Crystal & Symmetry & Method & Result \\
\hline
Ce$_3$SiO$_8$ & Immm, #71 & ML-r²SCAN & clamped-ion permittivity ε$_∞$ computed with the r2SCAN functional 5.84 \\
K$_2$CaThTe$_4$ & P2/m, #10 & ML-r2SCAN and r2SCAN+rVV10 & clamped-ion dielectric permittivity ε(∞) 5.62 \\
Ru₂HoBa₃O₉ & P6₃/mmc, #194 & ML-r²SCAN & clamped-ion dielectric permittivity ε(∞) 6.44 \\
Na$_{10}$Am$_3$MnAt$_3$O$_{22}$ & P2/m, #10 & ML-HSE06 & clamped-ion dielectric permittivity ε(∞) 4.11 \\
BaSc$_2$S$_4$ & Pnma, #62 & ML-HSE06 & clamped-ion dielectric permittivity ε(∞) 6.08 \\
PtS-type PtO & - & ML-r²SCAN & clamped-ion dielectric permittivity ε(∞) 11.6 \\
BAg3Te3 & R-3 & ML-HSE06 & clamped-ion dielectric permittivity ε(∞) 9.3 \\
Pa$_3$Co$_9$B$_8$C$_4$O$_{36}$ & P$\bar{1}$, #2 & ML-r2SCAN+U and HSE06 & clamped-ion dielectric permittivity ε(∞) 3.46 \\
PbC$_2$O$_4$ & P$\bar{1}$, #2 & ML-r²SCAN & clamped-ion permittivity ε$_∞$ computed with the r2SCAN functional 3.51 \\
TiMn2Al4Cl19 & C2/c & ML-HSE06 & clamped-ion dielectric permittivity ε(∞) 2.75 \\
CrIrO5 & Cc & ML-r²SCAN & clamped-ion dielectric permittivity ε(∞) 15.9 \\
Sr2PdO3 & Immm & ML-HSE06 & clamped-ion dielectric permittivity ε(∞) 4.45 \\
MgSc$_2$O$_4$ & Imma, #74 & ML-HSE06 & clamped-ion dielectric permittivity ε(∞) 3.56 \\
Ac$_2$MgZrTe$_6$ & P2$_1$/c, #14 & ML-r²SCAN & clamped-ion permittivity ε$_∞$ computed with the r2SCAN functional 10.6 \\
KRuH3 & P63/mmc & ML-r²SCAN & clamped-ion dielectric permittivity ε(∞) 5.35 \\
Sr$_3$Ca$_2$Ti$_3$ZnO$_{12}$ & I4mm, #107 & ML-r²SCAN & clamped-ion dielectric permittivity ε(∞) 4.83 \\